Estimates from a network trained on simulations for known or invented materials:

(221) Co₂Cu₆La₇Sr surface in Pm-3m, cubic by ML-r²SCAN → ΔE_H* (r2SCAN) -0.84 eV
Gd2Y2O4TeF2 in I4/mmm by ML-r²SCAN → heat of formation -3.72 eV per atom
RaAs3 in C2/m by ML-r2SCAN+rVV10 → heat of formation -0.74 eV per atom
C₇Hf₆InS₂Ta₄ in P-6m2, hexagonal by ML-r²SCAN → compression modulus 203 GPa